β-Al0.75In0.5Ga0.75O3/β-Al0.25In0.25Ga1.5O3 on β-Al0.5Ga1.5O3(−201) was studied in an ML model of a dielectric-dependent hybrid+SOC (remark: this method failed a lab check), where its conduction-band edge of β-Al0.25In0.25Ga1.5O3 above that of β-Al0.75In0.5Ga0.75O3 equals -0.1 eV.
the NaSbO3–YLuO3 heterointerface on a (001) BaSn0.5Ti0.5O3 substrate was studied in an ML model of a dielectric-dependent hybrid+SOC (remark: this method failed a lab check), where its conduction-band edge of YLuO3 above that of NaSbO3 equals 3.9 eV.
Within an ML model of a dielectric-dependent hybrid+SOC, the β-Sc2O3–β-Al1.5In0.25Ga0.25O3 heterointerface on a (010) β-Al1.5In0.25Ga0.25O3 substrate (remark: this method failed a lab check) is found to have a conduction-band edge of β-Al1.5In0.25Ga0.25O3 above that of β-Sc2O3 of -0.3 eV.
the SrZr0.25Ge0.75O3–K0.5Na0.5SbO3 heterointerface on a (001) BaZr0.5Sn0.5O3 substrate was studied in an ML model of a dielectric-dependent hybrid+SOC (remark: this method failed a lab check), where its conduction-band edge of K0.5Na0.5SbO3 above that of SrZr0.25Ge0.75O3 equals -2.7 eV.
the La0.5Y0.5ScO3–BiScO3 heterointerface on a (001) PbTiO3 substrate was studied in an ML model of a dielectric-dependent hybrid+SOC (remark: this method failed a lab check), where its conduction-band edge of BiScO3 above that of La0.5Y0.5ScO3 equals -1.9 eV.
Within an ML model of a dielectric-dependent hybrid+SOC, the LaAl0.75Sc0.25O3–PbTiO3 heterointerface on a (001) SrTiO3 substrate (remark: this method failed a lab check) is found to have a conduction-band edge of PbTiO3 above that of LaAl0.75Sc0.25O3 of -2.6 eV.
Within an ML model of a dielectric-dependent hybrid+SOC, the PbTiO3–LaAlO3 heterointerface on a (001) Ba0.5Sr0.5TiO3 substrate (remark: this method failed a lab check) is found to have a conduction-band edge of LaAlO3 above that of PbTiO3 of 1.9 eV.
the SrTiO3–YInO3 heterointerface on a (001) PrScO3 substrate was studied in an ML model of a dielectric-dependent hybrid+SOC (remark: this method failed a lab check), where its conduction-band edge of YInO3 above that of SrTiO3 equals 1.2 eV.